# A fitted model's guesses for materials that may not exist (not simulated directly)

formula	symmetry	method	K [GPa]
Ti5GeTe2	I4/mcm	ML-r2SCAN meta-GGA	121
Pr2SiO4CN2	P-1, triclinic	ML-r2SCAN meta-GGA	101
InLaS3	Pnma, orthorhombic	ML-r2SCAN meta-GGA	79
Hf2FePdBi2	I-42d	ML-r2SCAN meta-GGA	125
BiAg4GaLa2S8	P2/m, monoclinic	ML-r2SCAN meta-GGA	63
SnRh4Sr2Sb3	P-4m2, tetragonal	ML-r2SCAN meta-GGA	104
Rh3Pt14Ti2Mg9Ca3	Immm, orthorhombic	ML-r2SCAN meta-GGA	132
ZnH2	P6_3/mmc, hexagonal	ML-r2SCAN meta-GGA	37
Eu21Tl4Mo9	Pmm2	ML-r2SCAN meta-GGA	34
As2S3O12	C2/c, monoclinic	ML-r²SCAN+U	17
Sr5Th2Zn6O15	I4/mmm	ML-r2SCAN meta-GGA	124
ZrZn8Sc4	P63mc	ML-r2SCAN meta-GGA	92
InAsO3	Pnma, orthorhombic	ML-r2SCAN meta-GGA	128
Co8O16P3	C2/m, monoclinic	ML-r²SCAN+U	139
Au4PdGe	C2/m, monoclinic	ML-r2SCAN meta-GGA	138
Cu2Zn2La	P4/nmm, tetragonal	ML-r2SCAN meta-GGA	82
CaRuMg2	P21/m	ML-r2SCAN meta-GGA	48
W2AsO	Pmmn, orthorhombic	ML-r2SCAN meta-GGA	188
Gd8Ta7NbO32	Fm-3m	ML-r2SCAN meta-GGA	191
SnAg4MgHf2Sr2Ge3	P4mm, tetragonal	ML-r2SCAN meta-GGA	72
C12H14B4O4Zn	C2/c, monoclinic	ML-r²SCAN+rVV10	14
NbCd2Zn	Fm-3m	ML-r2SCAN meta-GGA	110
Hg2B2F7	P-1, triclinic	ML-r²SCAN+rVV10	22
La2RuNi3P4	Ima2	ML-r2SCAN meta-GGA	139
Ti4MgS8	C2/m, monoclinic	ML-r2SCAN meta-GGA	47
Al2Pt2Ni3	C2/m, monoclinic	ML-r2SCAN meta-GGA	200
Bi2MnAg6	P-62m, hexagonal	ML-r2SCAN meta-GGA	75
Cd8F6O6Sr	P-1, triclinic	ML-r²SCAN+rVV10	110
CuCrIn2As2O2	P-4m2, tetragonal	ML-r2SCAN meta-GGA	77
SnNi3Ca2	R-3m, rhombohedral	ML-r2SCAN meta-GGA	88
Ti2ON2	C2/c, monoclinic	ML-r2SCAN meta-GGA	225
ZnSc2C	P6_3/mmc, hexagonal	ML-r2SCAN meta-GGA	79